Formula  Symmetry  Case  Method  Remark  (0/+) charge transition level above the VBM [eV]
AuSiAs  C2  interstitial H  ML-r²SCAN with HSE06 band edges  further charges may be stable  0.67
AgMg<sub>2</sub>GaS<sub>4</sub>  I-42m, no. 121  Lu substitutional on Mg  ML-HSE06 hybrid DFT  further charges may be stable  3.12
Ag2CdGeTe3Se  Cm  As on Ge's site  ML-HSE06 hybrid DFT  further charges may be stable  0.47
ordered In<sub>0.5</sub>Al<sub>0.5</sub>Sb  I-42d, no. 122  Sb-on-In antisite defect  ML-HSE06 hybrid DFT  further charges may be stable  0.73
Ta<sub>2</sub>Mo<sub>2</sub>O<sub>11</sub>  R-3m, no. 166  O vacancy  ML-DD-RSH-CAM  further charges may be stable  4.73
Na<sub>2</sub>PdO<sub>2</sub>  Immm, no. 71  Pd self-interstitial  ML-r²SCAN with HSE06 band edges  further charges may be stable  1.53
AgP2  P21/c  P vacancy  ML-DD-RSH-CAM  further charges may be stable  0.32
Cs<sub>3</sub>GaAs<sub>2</sub>  P-1, no. 2  Cs self-interstitial  ML-HSE06 hybrid DFT  further charges may be stable  1.13